Rough figures, taken from calculations and perturbed at random.

The approximate r²SCAN+rVV10 with HSE06 band edges result for the conduction offset (film less substrate) of the HoN(100)/CaIr$_2$P$_2$(10$\bar{1}$0) heterointerface (remark: 4f levels left out) is about -0.8 eV.
With the approximate r²SCAN+rVV10 with HSE06 band edges functional, the conduction offset (film less substrate) for the AgAlSe$_2$(101)/Gd$_3$Ga$_5$O$_{12}$(110) heterointerface (remark: 4f levels left out) works out to about -0.71 eV.
In the case of the PbSe(111)/Rb$_2$Se$_3$(110) heterointerface, the conduction offset (film less substrate) from approximate r²SCAN+rVV10 with HSE06 band edges is -1.04 eV.
In approximate r²SCAN+rVV10 with HSE06 band edges, the conduction offset (film less substrate) associated with Pmn21 AgCu2PS4(010) on P21/c La2SiO5(10-1) is -2.63 eV.
The entry for P42/mnm MgF2(110) on Fd-3m Ag2MoO4(110) records the approximate r²SCAN+rVV10 with HSE06 band edges conduction offset (film less substrate) as about 2.0 eV.
In the case of the InGaSb$_2$(112) [zincblende (110)]/HfS$_3$(001) heterointerface, the conduction offset (film less substrate) from approximate r²SCAN+rVV10 with HSE06 band edges is 0.51 eV.
When the SrBi$_2$O$_4$(100)/SiO$_2$(100) [P4$_1$2$_1$2] heterointerface is treated with approximate r²SCAN+rVV10 with HSE06 band edges, the conduction offset (film less substrate) is about -0.92 eV.
Note that the approximate r²SCAN+rVV10 with HSE06 band edges conduction offset (film less substrate) for the AlGaN$_2$(100) [wurtzite (11-20)]/CaWO$_4$(001) heterointerface is 0.6 eV.
Approximate r²SCAN+rVV10 with HSE06 band edges predicts the conduction offset (film less substrate) for the c-BN(100)/LaSeF(10$\bar{1}$0) heterointerface to be about 0.94 eV.
Here the conduction offset (film less substrate) for the InGaO$_3$(0001)/hexagonal BN(0001) heterointerface is given by approximate r²SCAN+rVV10 with HSE06 band edges as about -5.34 eV.
Turning to P42/mnm TiO2(110) on 4H SiC(10-10), the approximate r²SCAN+rVV10 with HSE06 band edges conduction offset (film less substrate) amounts to about -0.71 eV.
Evaluating the conduction offset (film less substrate) for the MgCl$_2$(0001)/AlAs(110) heterointerface with approximate r²SCAN+rVV10 with HSE06 band edges gives about 2.2 eV.
The approximate r²SCAN+rVV10 with HSE06 band edges functional places the conduction offset (film less substrate) for F-43m AlAs(110) on I4/mmm Ca4Bi2O(001) at 0.08 eV.
Approximate r²SCAN+rVV10 with HSE06 band edges predicts the conduction offset (film less substrate) for the monoclinic Al$_2$O$_3$(100)/cubic CdS(100) heterointerface to be about 2.65 eV.
Within the approximate r²SCAN+rVV10 with HSE06 band edges approximation, the conduction offset (film less substrate) for P3221 SiO2(10-10) on Cmc21 Mg2PN3(100) takes the value -1.02 eV.
